* cubic As7 Ga8 Sb1 (space group F$\bar{4}$3m), manganese substitutional on gallium ($\mathrm{Mn_{Ga}}$): ML-r2SCAN with HSE06 band edges (remark: further charges may be stable) (−1/0) CTL above the VBM 0.21 eV
* Na3ScIr2Te6 (space group C2/m), Na vacancy: ML-r2SCAN+rVV10 with HSE06 band edges (remark: further charges may be stable) (−1/0) CTL above the VBM 0.04 eV
* HgZn3Se4 (space group Pmn21), Ni on Zn's site: ML-HSE (remark: further charges may be stable) (−1/0) CTL above the VBM 1.48 eV
* rhombohedral Er1 Na1 S2 (space group R$\bar{3}$m), nitrogen substitutional on sulfur ($\mathrm{N_{S}}$): ML-HSE (remark: further charges may be stable; 4f levels left out) (−1/0) CTL above the VBM 0.71 eV
* cubic Cu3 Nb1 Te4 (space group P$\bar{4}$3m), tungsten substitutional on niobium ($\mathrm{W_{Nb}}$): ML-DD-RSH-CAM (remark: further charges may be stable) (−1/0) CTL above the VBM 1.53 eV
* orthorhombic In2 Se4 Sr1 (space group Fddd), magnesium substitutional on indium ($\mathrm{Mg_{In}}$): ML-r2SCAN+rVV10 with HSE06 band edges (remark: further charges may be stable) (−1/0) CTL above the VBM 0.46 eV
* SrMg2S3 (space group P-3m1), Ca on Mg's site: ML-HSE (remark: further charges may be stable) (−1/0) CTL above the VBM 3.79 eV
* orthorhombic P1 Rb3 Se4 (space group Pmn2$_{1}$), chlorine substitutional on selenium ($\mathrm{Cl_{Se}}$): ML-HSE (remark: further charges may be stable) (−1/0) CTL above the VBM 1.45 eV
* monoclinic BiScO$_{3}$, nitrogen substitutional on oxygen ($\mathrm{N_{O}}$): ML-r2SCAN with HSE06 band edges (remark: further charges may be stable) (−1/0) CTL above the VBM 1.49 eV
* monoclinic Ca3 P4 Sn2 (space group P2$_{1}$/c), carbon substitutional on phosphorus ($\mathrm{C_{P}}$): ML-HSE (remark: further charges may be stable) (−1/0) CTL above the VBM 0.11 eV
* kesterite Ag$_{2}$ZnSnTe$_{4}$, lithium substitutional on zinc ($\mathrm{Li_{Zn}}$): ML-HSE (remark: further charges may be stable) (−1/0) CTL above the VBM 0.04 eV
* Sr4ZnCuO6 (space group Cmcm), interstitial O: ML-HSE (remark: further charges may be stable) (−1/0) CTL above the VBM 1.58 eV
* triclinic Ca1 Ge1 O5 Zr1 (space group P$\bar{1}$), chromium substitutional on germanium ($\mathrm{Cr_{Ge}}$): ML-r2SCAN with HSE06 band edges (remark: further charges may be stable) (−1/0) CTL above the VBM 3.50 eV
* trigonal Al1 Ge1 P1 (space group P3m1), carbon substitutional on phosphorus ($\mathrm{C_{P}}$): ML-r2SCAN with HSE06 band edges (remark: further charges may be stable) (−1/0) CTL above the VBM 0.05 eV
* tetragonal Al1 N1 (space group P4$_{2}$/mnm), titanium substitutional on aluminum ($\mathrm{Ti_{Al}}$): ML-DD-RSH-CAM (remark: further charges may be stable) (−1/0) CTL above the VBM 5.58 eV
* monoclinic Be1 Cu1 Ga1 Se3 (space group Cm), fluorine substitutional on selenium ($\mathrm{F_{Se}}$): ML-DD-RSH-CAM (remark: further charges may be stable) (−1/0) CTL above the VBM 1.22 eV
* monoclinic Ba2 Cd1 O7 Si2 (space group C2/c), aluminum substitutional on silicon ($\mathrm{Al_{Si}}$): ML-r2SCAN with HSE06 band edges (remark: further charges may be stable) (−1/0) CTL above the VBM 1.44 eV
* MgZnS2 (space group I-42d), Zn on S's site: ML-r2SCAN+rVV10 with HSE06 band edges (remark: further charges may be stable) (−1/0) CTL above the VBM 3.44 eV
* Sr4Ca2Nb3AlGa2O18 (space group P-1), Nb on Ga's site: ML-HSE (remark: further charges may be stable) (−1/0) CTL above the VBM 4.26 eV
* tetragonal Ba2 Ga1 O6 Ta1 (space group I4/m), tantalum vacancy ($\mathrm{V_{Ta}}$): ML-r2SCAN with HSE06 band edges (remark: further charges may be stable) (−1/0) CTL above the VBM 1.61 eV
* rhombohedral C2 Ga1 K1 O6 (space group R$\bar{3}$), carbon vacancy ($\mathrm{V_{C}}$): ML-r2SCAN with HSE06 band edges (remark: further charges may be stable) (−1/0) CTL above the VBM 3.28 eV
* Li3Ni2RuO6 (space group C2/m), S on O's site: ML-HSE (remark: further charges may be stable) (−1/0) CTL above the VBM 2.09 eV
* tetragonal As4 Hg1 Mg1 Sn2 (space group I$\bar{4}$), aluminum substitutional on tin ($\mathrm{Al_{Sn}}$): ML-r2SCAN+rVV10 with HSE06 band edges (remark: further charges may be stable) (−1/0) CTL above the VBM 0.01 eV
* orthorhombic Ge5 Se1 Te4 (space group Imm2), selenium vacancy ($\mathrm{V_{Se}}$): ML-HSE (remark: further charges may be stable) (−1/0) CTL above the VBM 0.00 eV
* orthorhombic Ag3 S4 Sb1 (space group Pmn2$_{1}$), nickel substitutional on silver ($\mathrm{Ni_{Ag}}$): ML-r2SCAN with HSE06 band edges (remark: further charges may be stable) (−1/0) CTL above the VBM 1.43 eV
* huntite CaMg$_{3}$(CO$_{3}$)$_{4}$, lithium substitutional on magnesium ($\mathrm{Li_{Mg}}$): ML-r2SCAN with HSE06 band edges (remark: further charges may be stable) (−1/0) CTL above the VBM 1.90 eV
* monoclinic Ba1 N10 Si7 (space group Pc), aluminum substitutional on silicon ($\mathrm{Al_{Si}}$): ML-r2SCAN with HSE06 band edges (remark: further charges may be stable) (−1/0) CTL above the VBM 1.20 eV
* Li2MgSi (space group P-43m), Pt on Si's site: ML-r2SCAN with HSE06 band edges (remark: further charges may be stable) (−1/0) CTL above the VBM 0.33 eV
* triclinic Ag2 Ba1 S3 Se1 Sn1 (space group P1), potassium substitutional on barium ($\mathrm{K_{Ba}}$): ML-r2SCAN+rVV10 with HSE06 band edges (remark: further charges may be stable) (−1/0) CTL above the VBM 0.03 eV
* monoclinic Ga4 Se13 Sr2 (space group P2$_{1}$/c), gallium vacancy ($\mathrm{V_{Ga}}$): ML-r2SCAN with HSE06 band edges (remark: further charges may be stable) (−1/0) CTL above the VBM 0.65 eV
* tetragonal Cl2 Er2 O5 Ra3 (space group I4/mmm), nitrogen substitutional on oxygen ($\mathrm{N_{O}}$): ML-DD-RSH-CAM (remark: further charges may be stable; 4f levels left out) (−1/0) CTL above the VBM 3.40 eV